compound	symmetry	case	functional	remark	result
tetragonal Li12Na2KRbGe4O16	I4/m, no. 87	-	ML-r2SCAN	-	formation enthalpy -2.1 eV/atom
WMoO3	R-3	(07-72) surface	ML-r²SCAN+U+rVV10	-	surface formation energy 1.9 J/m²
Ca4P2O(001) contacted by Nb3Si(100)	-	-	ML-r²SCAN+rVV10 with HSE06 band edges	this method failed a lab check	n-type barrier height 0.4 eV
hexagonal C	P63/mmc, no. 194	isolated Sc impurity	ML-r²SCAN+rVV10	-	solution energy E_sol (elemental solute reference) 5.1 eV
CaAl2 on β-Ga2O3(-201)	-	-	ML-r²SCAN with HSE06 band edges	this method failed a lab check	n-type barrier height -0.3 eV
SrClBr	P4/nmm	-	ML-r2SCAN	-	me* 0.5 mₑ
monoclinic TaScO4	C2/m, no. 12	T/K = 300	ML-r2SCAN	-	isotope-pure lattice thermal conductivity (LTC) 10 W/m-K
monoclinic ZnMgSi3Cl4O6	P21/m, no. 11	pair of Zn_Mg and Mg_Zn antisite defects, charge: 0	ML-r2SCAN	-	defect formation energy E_form of a closely spaced antisite pair 0.3 eV